Every entry in this file is a machine-learned estimate of what the listed functional would return, not a calculated or measured result. Some random noise has been added.

Using ML-predicted r²SCAN, we find that the segregation energy per atom (most stable interface position minus a position inside the semiconductor) for the Ru_i defect at the interface that Si(100) forms with Mg (remark: an idealized interface) is -2.19 eV.
Entry for beryllium substituting for Si at the Si(100) face beneath a layer of BaGe (relaxed from COD 2311050) (remark: an idealized interface): ML-predicted r²SCAN best-site segregation energy (interface minus semiconductor interior) = -1.6 eV.
The ML-predicted r²SCAN data give the best-site segregation energy (interface minus semiconductor interior) for substitutional germanium at the interface between NbRh3 and Si(100) (remark: an idealized interface) as about 0.11 eV.
Entry for W on Si(111) with a single niobium interstitial at the interface (remark: an idealized interface): ML-predicted r²SCAN interfacial segregation energy = -2.01 eV.
The table lists the ML-predicted r²SCAN minimum segregation energy (interface minus semiconductor interior, at the most favourable site) for a single tellurium atom replacing Si placed at the PtZn-on-Si(100) interface (remark: an idealized interface) as -1.9 eV.
For platinum at an interstitial site located at the Si(110)/CuTe boundary (remark: an idealized interface), the interfacial segregation energy at the ML-predicted r²SCAN level of theory is -1.6 eV.
As for the Tl/Si(100) heterointerface hosting selenium at a site normally held by Si (remark: an idealized interface), the segregation energy (negative when the best interface site is more stable than a site inside the semiconductor) with ML-predicted r²SCAN comes out at about -2.3 eV.
The table lists the ML-predicted r²SCAN energy of segregation (dopant at the optimal interface site minus dopant in the semiconductor) for interstitial carbon at the buried interface of RuO2-covered Si(100) (remark: an idealized interface) as -4.4 eV.
With ML-predicted r²SCAN, the dopant segregation energy (best interface site relative to the semiconductor interior, negative if the interface is preferred) for copper at an interstitial site at the interface of Ga on Si(111) (remark: an idealized interface) is about -1.3 eV.
Density functional theory with ML-predicted r²SCAN puts the dopant segregation energy for magnesium on the Si sublattice at the plane of contact between Nb3Ga and Si(111) (remark: an idealized interface) at -3.5 eV.
Going by ML-predicted r²SCAN, the bulk-to-interface segregation energy for interstitial chromium located at the SiGe(100)/V3Si (A15) boundary (remark: an idealized interface) should be about -2.8 eV.
For an extra nickel atom between lattice sites at the interface of Si(100) with an overlayer of CuSe2 (remark: an idealized interface), the segregation energy per atom (most stable interface position minus a position inside the semiconductor) at the ML-predicted r²SCAN level of theory is -0.8 eV.
In ML-predicted r²SCAN, the segregation energy (best interface site versus semiconductor bulk, negative values favour pile-up) associated with the Ni_i defect in the interfacial region of VSi2/Ge(100) (remark: an idealized interface) is -2.0 eV.
